Estimated by a model fitted to DFT

formula, system, functional, remark, location of ε(+4/+3) above the valence band edge [eV]
wurtzite AlN, Cr_i defect immediately neighbouring the Cr interstitial, surrogate HSE06, shallow levels aren't counted, 1.09